Machine-learning estimates, not calculations

- hafnia [Pca21], lutetium incorporated on the hafnium sublattice adjacent to iron incorporated on the hafnium sublattice (Lu_Hf–Fe_Hf): estimated DFT-HSE06 (remark: shallow levels aren't counted) transition level above valence band (+1/0) 0.63 eV
- wurtzite gallium(III) nitride, manganese incorporated on the gallium sublattice adjacent to bromine incorporated on the nitrogen sublattice (Mn_Ga–Br_N): ML-DFT-HSE06 binding energy (positive if they attract) (Br_N(+2) + Mn_Ga(0) → Br_N–Mn_Ga(+2)) 0.67 eV
- 4H-silicon carbide, lithium interstitial defect adjacent to fluorine incorporated on the silicon sublattice (Li_i–F_Si): ML-DFT-HSE06 binding energy (positive if they attract) (F_Si(+1) + Li_i(+1) → F_Si–Li_i(+2)) 0.92 eV
- IGZO [P2/m], gallium self-interstitial adjacent to hafnium incorporated on the indium sublattice (Ga_i–Hf_In), modeled as an ordered alloy: ML-DFT-HSE06 binding energy (positive if they attract) (between neutral defects) -0.17 eV
- α-SnO [P4/nmm], Ag on Sn's site next to P on Sn's site: surrogate DFT-HSE06 (remark: shallow levels aren't counted) transition level below conduction band (+1/0) 0.49 eV
- cubic indium(III) phosphide [F-43m], sodium incorporated on the indium sublattice adjacent to gallium incorporated on the phosphorus sublattice (Na_In–Ga_P): ML-predicted DFT-HSE06 binding energy (positive if they attract) (between neutral defects) 1.99 eV
- 2H-aluminum nitride, manganese incorporated on the aluminum sublattice adjacent to lanthanum incorporated on the aluminum sublattice (Mn_Al–La_Al): ML-estimated DFT-HSE06 binding energy (positive if they attract) (La_Al(0) + Mn_Al(+1) → La_Al–Mn_Al(+1)) 0.4 eV
- silicon-I, oxygen interstitial defect adjacent to an oxygen interstitial defect (O_i–O_i): ML-estimated DFT-HSE06 binding energy (positive if they attract) (O_i(0) + O_i(0) → O_i–O_i(0)) 0.64 eV
- sphalerite zinc telluride, niobium incorporated on the zinc sublattice adjacent to carbon incorporated on the tellurium sublattice (Nb_Zn–C_Te): ML-predicted DFT-HSE06 binding energy (positive if they attract) (C_Te(-2) + Nb_Zn(+1) → C_Te–Nb_Zn(-1)) 1.05 eV
- alpha-Al2O3 [R-3c], Si on Al's site next to Si on O's site: ML-predicted DFT-HSE06 binding energy (positive if they attract) (Si_Al(-1) + Si_O(-2) → Si_Al–Si_O(-3)) 1.65 eV
- bixbyite indium(III) oxide [Ia-3], strontium incorporated on the indium sublattice adjacent to fluorine incorporated on the oxygen sublattice (Sr_In–F_O): ML-DFT-HSE06 binding energy (positive if they attract) (Fermi level at the conduction band's bottom) 0.76 eV
- LAO [R-3c], H_i diffusion, rhombohedral, 1- charge state: estimated DFT-HSE06 migration barrier 0.96 eV
- HZO [Pc], silicon incorporated on the oxygen sublattice adjacent to iron incorporated on the hafnium sublattice (Si_O–Fe_Hf), modeled as an ordered alloy: surrogate DFT-HSE06 binding energy (positive if they attract) (Fe_Hf(-1) + Si_O(+1) → Fe_Hf–Si_O(0)) 2.34 eV
- low quartz (silicon dioxide), niobium incorporated on the silicon sublattice adjacent to fluorine incorporated on the oxygen sublattice (Nb_Si–F_O): ML-predicted DFT-HSE06 (remark: shallow levels aren't counted) transition level above valence band (0/-1) 5.86 eV
- zirconium dioxide [P42/nmc], diffusion of oxygen-site tellurium via oxygen vacancies, tetragonal, 2+ charge state: ML-predicted DFT-r2SCAN migration barrier 2.42 eV
- zinc-blende GaSb [F-43m], interstitial F next to interstitial Li: surrogate DFT-HSE06 binding energy (positive if they attract) (F_i(-1) + Li_i(+1) → F_i–Li_i(0)) 0.46 eV
- β-Si3N4 [P63/m], I on N's site next to a vacancy of Si: surrogate DFT-HSE06 binding energy (positive if they attract) (Fermi level at the valence band's top) 4.99 eV
- GeO2 [P3121], B migration by the interstitial mechanism, α-quartz, charge +3: surrogate DFT-HSE06 migration barrier 0.91 eV
- cubic Y2O3 [Ia-3], C on O's site next to Nb on Y's site: ML-DFT-HSE06 binding energy (positive if they attract) (Fermi level at mid-gap) 1.18 eV
- fluorite calcium fluoride, oxygen interstitial defect adjacent to arsenic incorporated on the calcium sublattice (O_i–As_Ca): ML-estimated DFT-HSE06 (remark: shallow levels aren't counted) transition level above valence band (+1/0) 3.56 eV
- beta-Ga2O3 [C2/m], In on Ga's site next to Re on Ga's site: ML-DFT-HSE06 binding energy (positive if they attract) (In_Ga(0) + Re_Ga(0) → In_Ga–Re_Ga(0)) 0.03 eV